# Predictions of a model fitted to DFT for known or invented materials

Task: estimate the ML-r2SCAN result for Li5MgB5 in #187.
Answer: ε2 at 1.25 eV excluding the intraband (Drude) term 9.9

Q: What does ML-r2SCAN give for YPd2Ge2 in #129?
A: The ε2 at 1.25 eV excluding the intraband (Drude) term is 22.3.

Task: estimate the ML-r2SCAN result for BaNiCrS3 in #63.
Answer: ε2 at 1.25 eV excluding the intraband (Drude) term 4.43

Task: estimate the ML-r2SCAN result for CaInAlGe in R3m.
Answer: ε2 at 1.25 eV excluding the intraband (Drude) term 14.9

Task: estimate the ML-r2SCAN result for Ho5Al3Fe10Pt2 in #51.
Answer: ε2 at 1.25 eV excluding the intraband (Drude) term 33.3

Q: What does ML-r2SCAN give for CuPdAu in Cm?
A: The ε2 at 1.25 eV excluding the intraband (Drude) term is 24.0.

Task: estimate the ML-r2SCAN result for Al12In in #139.
Answer: ε2 at 1.25 eV excluding the intraband (Drude) term 59.3

Q: What does ML-r2SCAN+rVV10 give for Sc8Ag3SbTe4 in #166?
A: The ε2 at 1.25 eV excluding the intraband (Drude) term is 14.2.

Q: What does ML-r2SCAN give for Y2AgIn2 in #11?
A: The ε2 at 1.25 eV excluding the intraband (Drude) term is 24.7.

Q: What does ML-r2SCAN give for Fe8NiAl2 in #12?
A: The ε2 at 1.25 eV excluding the intraband (Drude) term is 23.9.

Q: What does ML-r2SCAN give for Ti2Co3In in #123?
A: The ε2 at 1.25 eV excluding the intraband (Drude) term is 17.1.

Q: What does ML-r2SCAN give for V11Ir in #71?
A: The ε2 at 1.25 eV excluding the intraband (Drude) term is 26.7.